None of the values below was calculated or measured; each is a machine-learned estimate of what the named method would yield. Some random noise has been added.

What does ML-estimated HSE06 give for the neutral-pair binding energy of the defect formed when a vacancy left by a missing Al atom captures an interstitial Fe atom in AlAs? 4.49 eV.
In the case of ScAl3 on SiGe(001) with an interstitial Ag atom at the interface (remark: an idealized interface), the interfacial dopant segregation energy from ML-estimated r2SCAN is -2.84 eV.
Within ML-estimated HSE06, the neutral-pair binding energy for the Bi-on-P substitution adjacent to Zr at a site normally held by Ga in GaP (F-43m) comes to about 0.11 eV.
System: the S_i defect immediately neighbouring Cl at an interstitial site in rutile GeO2; functional: ML-estimated HSE06; binding energy (energy released when two neutral defects form a neutral pair): 0.96 eV.
Note that the ML-estimated HSE06 neutral complex binding energy for interstitial F and the Al-on-Sn substitution in adjacent positions in the rutile SnO2 lattice is 1.1 eV.
Modelling the Mo_i defect in the interfacial region of CuS2 (relaxed from COD 9000742)/Si(110) (remark: an idealized interface) with ML-estimated r2SCAN, one finds that the segregation energy is -1.5 eV.
The value we adopt for the ML-estimated HSE06 pair dissociation energy (energy needed to split the neutral pair into isolated neutral defects) of a complex of Mn on the Zr sublattice and substitutional C on the Hf site at nearest-neighbour separation in HfZrO4 is 0.52 eV.
The ML-estimated HSE06 prediction for the neutral complex binding energy of a complex of one Cr atom in place of a host Si atom and the Ru_i defect at nearest-neighbour separation in SiGe, ordered as zinc blende (the real alloy is random) is 1.8 eV.
Q: What is the ML-estimated HSE06 defect-pair binding energy (all species neutral, positive for attraction) for rhombohedral LaAlO3 containing the Al_i defect and the V_La defect as nearest neighbours? A: 9.73 eV.
According to ML-estimated r2SCAN, the relaxed work of separation (cost per unit area of detaching the film, with the impurity on the more favourable face) for the Cu(111)/K2NiF4-type Sr2TiO4(001) interface after the addition of 1.2e15 atoms/cm² of N (remark: not checked against measurements) equals about 0.08 J/m2.
[ML-estimated r2SCAN] The relaxed work of separation (cost per unit area of detaching the film, with the impurity on the more favourable face) for In(101) on NbB(010) (CrB structure) with O impurities at 1.3e15 cm⁻² between them (remark: not checked against measurements) is about 1.3 J/m2.
